Machine-learning estimates, not calculations

At the ML-estimated HSE06 level, Mo hopping between interstitial positions in wurtzite BeO (+4 charge state) shows a migration barrier of 2.79 eV.

According to ML-predicted r2SCAN, Be migration by the vacancy mechanism in Co [P63/mmc] (hcp, on Co's site, paired with a vacancy of Co) has a migration barrier of 0.69 eV.

At the ML-estimated HSE06 level, C hopping between interstitial positions in θ-Al<sub>2</sub>O<sub>3</sub> (+2 charge state) shows a migration barrier of 1.34 eV.

According to ML-predicted r2SCAN, Bi migration by the vacancy mechanism in SiC [P63mc] (4H, on Si's site, paired with a vacancy of Si, charge -1) has a migration barrier of 4.33 eV.

At the ML-estimated r2SCAN level, migration of the As<sub>O</sub>–V<sub>O</sub> pair in MgO (+1 charge state) shows a migration barrier of 3.35 eV.

At the surrogate r2SCAN level, migration of the Fe<sub>Ga</sub>–V<sub>Ga</sub> pair in GaAs (+2 charge state) shows a migration barrier of 2.43 eV.

At the ML-estimated r2SCAN level, Br hopping between interstitial positions in α-quartz SiO<sub>2</sub> (+1 charge state) shows a migration barrier of 0.54 eV.

According to surrogate r2SCAN, Cr migration by the interstitial mechanism in YF3 [Pnma] (orthorhombic, charge +1) has a migration barrier of 1.2 eV.

At the ML-predicted r2SCAN level, Co hopping between interstitial positions in rutile SnO<sub>2</sub> (+1 charge state) shows a migration barrier of 0.45 eV.

According to ML-estimated r2SCAN, C hopping between interstitial positions in β-Si<sub>3</sub>N<sub>4</sub> (+2 charge state) has a migration barrier of 0.96 eV.

At the ML-predicted HSE06 level, Mn hopping between interstitial positions in bixbyite Sc<sub>2</sub>O<sub>3</sub> (+1 charge state) shows a migration barrier of 0.96 eV.

According to ML-estimated HSE06, N hopping between interstitial positions in bixbyite In<sub>2</sub>O<sub>3</sub> (+5 charge state) has a migration barrier of 1.52 eV.

At the ML-predicted r2SCAN level, Te hopping between interstitial positions in monoclinic HfO<sub>2</sub> (+2 charge state) shows a migration barrier of 2.36 eV.

According to ML-predicted HSE06, Si migration by the interstitial mechanism in InGaAs2 [P-4m2] (ordered zinc-blende, charge -2) has a migration barrier of 0.84 eV.

According to ML-predicted HSE06, migration of the C<sub>Al</sub>–V<sub>Al</sub> pair in AlN (-2 charge state) has a migration barrier of 2.97 eV.

At the estimated r2SCAN level, Cr hopping between interstitial positions in rutile GeO<sub>2</sub> (+3 charge state) shows a migration barrier of 1.49 eV.

According to ML-HSE06, Cd hopping between interstitial positions in zincblende BAs (+2 charge state) has a migration barrier of 1.41 eV.

According to estimated r2SCAN, migration of the C<sub>O</sub>–V<sub>O</sub> pair in ZnO (-2 charge state) has a migration barrier of 2.78 eV.

At the ML-predicted HSE06 level, Ru hopping between interstitial positions in bulk 2H-MoS<sub>2</sub> (neutral) shows a migration barrier of 1.26 eV.

At the ML-r2SCAN level, migration of the O<sub>Ge</sub>–V<sub>Ge</sub> pair in Ge (-2 charge state) shows a migration barrier of 1.21 eV.

At the ML-HSE06 level, H migration by the interstitial mechanism in WSe2 [P63/mmc] (bulk 2H, charge -1) shows a migration barrier of 1 eV.

At the ML-r2SCAN level, Ta hopping between interstitial positions in Si (+3 charge state) shows a migration barrier of 1.93 eV.

According to surrogate r2SCAN, migration of the As<sub>O</sub>–V<sub>O</sub> pair in garnet Al<sub>5</sub>Y<sub>3</sub>O<sub>12</sub> (+1 charge state) has a migration barrier of 2.21 eV.

According to ML-estimated r2SCAN, Ag hopping between interstitial positions in ordered zincblende Si<sub>0.5</sub>Ge<sub>0.5</sub> (neutral) has a migration barrier of 0.51 eV.

According to ML-predicted r2SCAN, vanadium migration by the interstitial mechanism in GaP [F-43m] (zinc-blende, charge +2) has a migration barrier of 1.48 eV.

At the surrogate HSE06 level, Zn migration by the vacancy mechanism in Y2O3 [Ia-3] (bixbyite, on Y's site, paired with a vacancy of Y, charge -3) shows a migration barrier of 2.47 eV.

According to ML-estimated HSE06, Ru hopping between interstitial positions in GaSb (+2 charge state) has a migration barrier of 1.12 eV.

According to surrogate r2SCAN, Ag hopping between interstitial positions in rhombohedral TaLiO<sub>3</sub> (neutral) has a migration barrier of 1.2 eV.

According to estimated r2SCAN, Pd hopping between interstitial positions in rhombohedral AlLaO<sub>3</sub> (+3 charge state) has a migration barrier of 2.33 eV.

According to surrogate r2SCAN, migration of the As<sub>O</sub>–V<sub>O</sub> pair in monoclinic ZrO<sub>2</sub> (+1 charge state) has a migration barrier of 2.61 eV.

At the estimated r2SCAN level, Te hopping between interstitial positions in diamond-cubic C (+2 charge state) shows a migration barrier of 5.68 eV.

At the estimated HSE06 level, N hopping between interstitial positions in cuprite Cu<sub>2</sub>O (-1 charge state) shows a migration barrier of 1.18 eV.